Estimates, from a fitted model

Columns: ML-estimated bandgap [eV]; ML-estimated volume per atom [Å³]; ML-estimated thermal conductivity [W/(m K)]
In<sub>0.9</sub>B<sub>0.1</sub>N is 1.2 14.26 17.0
LiNb<sub>0.43</sub>Ta<sub>0.57</sub>O<sub>3</sub> (R3c, No. 161) is 4.1 10.56 4.02
Ca<sub>0.08</sub>Cd<sub>0.92</sub>I<sub>2</sub> is 3.4 36.6 0.66
Lu<sub>2</sub>Zn<sub>0.1</sub>Cd<sub>0.9</sub>S<sub>4</sub> is 2.5 23.8 2.98
Cl0.8Br0.2 (Cmce) is 2.8 28.7 1.16
Sr<sub>0.9</sub>Ca<sub>0.1</sub>O is 5.6 16.71 4.49
Ag<sub>6</sub>AsS<sub>5</sub>Br<sub>0.5</sub>Cl<sub>0.5</sub> is 1.5 21.5 0.240
SnAg<sub>2</sub>Tl<sub>2</sub>S<sub>4</sub> is 1.9 24.7 0.392